Machine-learning estimates, not calculations

[ML-estimated r2SCAN+rVV10] R-3c Ga2O3(01-12) on R-3m Sr3V2O8(0001): work of separation = 1.2 J/m²
[ML-estimated r2SCAN+rVV10] Zn(0001)/Mg(0001): work of separation = 1.2 J/m²